Rough figures, taken from calculations and perturbed at random

Within approximate HSE06, a Sc_Hf-Sr_Hf pair in m-hafnium oxide (remark: the host may rearrange around Sc_Hf–Sr_Hf(0); the host may rearrange around Sc_Hf–Sr_Hf(-1)) is found to have a charge-state transition level (0/-) referenced to the VBM of 1.06 eV.

A vacancy of Ga next to interstitial H in zinc-blende GaAs (space group F-43m) was studied in approximate HSE06 (remark: v_Ga–H_i can rearrange into a lower defect), where its charge-state transition level (0/-) under the CBM equals 1.36 eV.

Within approximate HSE06, a Hf_Al-Zr_Al pair in corundum (alumina) is found to have a charge-state transition level (+/0) referenced to the VBM of 6 eV.

Within approximate HSE06, B on C's site next to Ga on Si's site in 4H-SiC (space group P63mc) is found to have an association energy (> 0 is attractive) for (B_C–Ga_Si)²⁻ formed from B_C⁻ + Ga_Si⁻ of -0.43 eV.

A C_N-F_N pair in hexagonal gallium nitride was studied in approximate HSE06, where its association energy (> 0 is attractive) for (C_N–F_N)²⁺ formed from C_N⁰ + F_N²⁺ equals -0.03 eV.

Within approximate HSE06, an Al_Mg-V_O pair in cubic magnesium oxide (space group Fm-3m, #225) is found to have an association energy (> 0 is attractive) for (Al_Mg–V_O)⁺ formed from Al_Mg⁺ + V_O⁰ of 0.48 eV.

S on C's site next to S on C's site in C (space group Fd-3m) was studied in approximate HSE06, where its association energy (> 0 is attractive) for (S_C–S_C)⁰ formed from S_C⁰ + S_C⁰ equals 1.33 eV.

Within approximate HSE06, a F_O-Sn_Ga pair in monoclinic IGZO (space group P2/m, #10) (modeled as an ordered alloy) is found to have an association energy (> 0 is attractive) for Fermi energy at the valence band edge of -0.94 eV.

Within approximate r2SCAN, Ge migration by the vacancy mechanism in SnO2 (space group P42/mnm) (rutile, on Sn's site, paired with a vacancy of Sn, charge -4) (remark: r2SCAN's barrier changed by -0.31 eV from the smaller supercell to the larger, so it may not be converged in the cell's size) is found to have a migration barrier for 3D diffusion of 2.15 eV.

Ge on Si's site next to Mg on Si's site in beta-Si3N4 (space group P63/m) was studied in approximate HSE06 (remark: Ge_Si–Mg_Si(-4) has rearranged away from the named sites; some electrons of Ge_Si–Mg_Si(-4) may be the host's own; Ge_Si–Mg_Si(-4) may not be converged), where its association energy (> 0 is attractive) for (Ge_Si–Mg_Si)⁴⁻ formed from Ge_Si²⁻ + Mg_Si²⁻ equals -1.46 eV.

Within approximate r2SCAN, migration of the silver interstitial in orthorhombic yttrium fluoride (space group Pnma, #62) (q=+1) is found to have an energy barrier for migration along [0 1 0] of 0.18 eV.

Within approximate HSE06, a P_Ge-F_i pair in zinc-blende SiGe (modeled as an ordered alloy) (remark: P_Ge–F_i(+2) can rearrange into a lower defect; at or just beyond a band edge in HSE06) is found to have a charge-state transition level (2+/0) referenced to the VBM of -0.23 eV.

Within approximate r2SCAN, migration of the hydrogen interstitial in zinc-blende boron nitride (space group F-43m, #216) (q=-1) is found to have a migration barrier for 3D diffusion of 1.57 eV.

Within approximate HSE06, an As_Si-Pt_Si pair in diamond cubic silicon is found to have an association energy (> 0 is attractive) for (As_Si–Pt_Si)⁰ formed from As_Si⁺ + Pt_Si⁻ of 0.34 eV.

Within approximate HSE06, a vacancy of Si next to interstitial H in alpha-quartz SiO2 (space group P3221) (remark: v_Si–H_i(-1) may not be converged) is found to have a charge-state transition level (-/2-) under the CBM of 3.22 eV.

Within approximate HSE06, a Si_Ge-V_O pair in quartz-type germanium dioxide is found to have an association energy (> 0 is attractive) for (Si_Ge–V_O)⁰ formed from Si_Ge⁰ + V_O⁰ of -1.07 eV.